Estimates for ideal, clean interfaces

Formula  Theory  Remark  Work of separation [J m⁻²]
Cu₃Sn(100) on KLuS₂(101̄4)  ML-predicted r²SCAN+rVV10  this method failed a lab check: work of separation  0.53